platinum disulfide (space group P-3m1), P_S; ML-HSE06 (remark: further charges may be stable); transition level above valence band (+1/0): 0.10 eV
In2SnTe (space group I-42d), Te_Sn; ML-HSE06 (remark: further charges may be stable); transition level above valence band (+1/0): 0.36 eV
Ca3Ta6Si4O26 (space group P-62m), Ta on Si's site; ML-HSE06 (remark: further charges may be stable); transition level above valence band (+1/0): 4.77 eV
silver monofluorophosphate (space group C2/c), C_O; ML-HSE06 (remark: further charges may be stable); transition level above valence band (+1/0): 0.55 eV
scandium vanadate (space group I-4), v_O; ML-DD-RSH-CAM (remark: further charges may be stable); transition level above valence band (+1/0): 5.21 eV
MgZrIrIn (space group F-43m), Ge_In; ML-HSE06 (remark: further charges may be stable); transition level above valence band (+1/0): 1.09 eV
Al3O3N (space group R-3m), Ti_Al; ML-HSE06 (remark: further charges may be stable); transition level above valence band (+1/0): 3.36 eV
NaVO2F2 (space group P21), Cl_O; ML-r²SCAN with HSE06 band edges (remark: further charges may be stable); transition level above valence band (+1/0): 2.48 eV
Mg3ZnO4 (space group Pm-3m), Ga on Mg's site; ML-r²SCAN with HSE06 band edges (remark: further charges may be stable); transition level above valence band (+1/0): 4.14 eV
Mg9Be2ZnSe12 (space group Pmn21), Se on Be's site; ML-r²SCAN+rVV10 with HSE06 band edges (remark: further charges may be stable); transition level above valence band (+1/0): 0.82 eV
Cd2ZnTe3 (space group Cc), Dy_Cd; ML-r²SCAN+rVV10 with HSE06 band edges (remark: further charges may be stable; 4f levels left out); transition level above valence band (+1/0): 1.75 eV
barium magnesium fluoride (space group Cmc21), Al_Mg; ML-DD-RSH-CAM (remark: further charges may be stable); transition level above valence band (+1/0): 8.97 eV
Ag2BInS4 (space group I-4), B_Ag; ML-HSE06 (remark: further charges may be stable); transition level above valence band (+1/0): 1.31 eV
Ba3Cu3Sc4O12 (space group I4/mcm), Nb_Ba; ML-r²SCAN with HSE06 band edges (remark: further charges may be stable); transition level above valence band (+1/0): 2.52 eV
Bi2S3 (space group Pnma), Au on S's site; ML-r²SCAN+rVV10 with HSE06 band edges (remark: further charges may be stable); transition level above valence band (+1/0): 1.31 eV
WTe2 (space group P63/mmc), F on Te's site; ML-r²SCAN+rVV10 with HSE06 band edges (remark: further charges may be stable); transition level above valence band (+1/0): 0.64 eV
ordered Ga0.25Al0.75N (space group Cm), Si_Ga; ML-r²SCAN with HSE06 band edges (remark: further charges may be stable); transition level above valence band (+1/0): 4.88 eV
AuAl3N4 (space group P-43m), Ba_Au; ML-HSE06 (remark: further charges may be stable); transition level above valence band (+1/0): 1.16 eV
Mg3MoN4 (space group Pmn21), Dy_Mg; ML-HSE06 (remark: further charges may be stable; 4f levels left out); transition level above valence band (+1/0): 3.40 eV
HgGa2Se4 (space group I-4), Hg on Se's site; ML-r²SCAN with HSE06 band edges (remark: further charges may be stable); transition level above valence band (+1/0): 1.35 eV
CaThCuTeSe2 (space group Cmcm), V_Se; ML-HSE06 (remark: further charges may be stable); transition level above valence band (+1/0): 0.64 eV
SrAgP (space group P63/mmc), interstitial Ag; ML-DD-RSH-CAM (remark: further charges may be stable); transition level above valence band (+1/0): 0.61 eV
CaTiTeO6 (space group P312), F_Te; ML-HSE06 (remark: further charges may be stable); transition level above valence band (+1/0): 1.55 eV
Li8N2Te (space group I41md), Ge_N; ML-HSE06 (remark: further charges may be stable); transition level above valence band (+1/0): 1.29 eV